Source of all values: a machine-learned model estimating the named method's output, not calculations or measurements. Some random noise has been added.

Evaluating the interfacial dopant segregation energy for tellurium occupying one Si site sitting between the Ca (fcc) film and the Si(110) surface (remark: an idealized interface) with ML-predicted DFT-r2SCAN gives -4.00 eV.
If ML-predicted DFT-r2SCAN is used for the Be_Si substitutional defect at the buried interface of W (bcc)-covered Si(111) (remark: an idealized interface), the resulting interfacial dopant segregation energy is about -1.12 eV.
The value we adopt for the ML-predicted DFT-r2SCAN interfacial dopant segregation energy of one nitrogen atom in an interstitial position placed at the Hf₅Ge₃ (Mn5Si3 type)-on-Si(110) interface (remark: an idealized interface) is -2.1 eV.
Entry for the Gd₃Si₅/SiGe(110) interface with one niobium atom in an interstitial position (remark: an idealized interface): ML-predicted DFT-r2SCAN segregation energy (best interface site versus semiconductor bulk, negative values favour pile-up) = -2.3 eV.
Question: For interstitial zinc at the Si(111) face beneath a layer of Ti₂Ga₃ (remark: an idealized interface), what is the segregation energy per atom (most stable interface position minus a position inside the semiconductor) in ML-predicted DFT-r2SCAN? Answer: -2.6 eV.
For a single molybdenum interstitial at the boundary between SiGe(110) and a film of Ti₅Ge₃ (remark: an idealized interface), the interfacial segregation energy (energy at the preferred interface site, taking the semiconductor interior as zero) at the ML-predicted DFT-r2SCAN level of theory is -1.6 eV.
If you need the segregation energy (energy change on moving the dopant from inside the semiconductor to its most stable interface site) for the palladium interstitial where PdSn₃ meets Si(110) (remark: an idealized interface), ML-predicted DFT-r2SCAN gives about -1.65 eV.
